- 67SnO$_2$–33HfO$_2$ glass (mol%): ML-r2SCAN with HSE06's shift (remark: a learned potential made the glass; this method failed a lab check) estimated Tauc gap 3.11 eV